Values estimated by a neural network for real and hypothetical materials (not simulated directly).

(112) TaMoSb surface (space group P4/nmm) by ML-DFT-r2SCAN -> specific surface energy 1.4 J m⁻²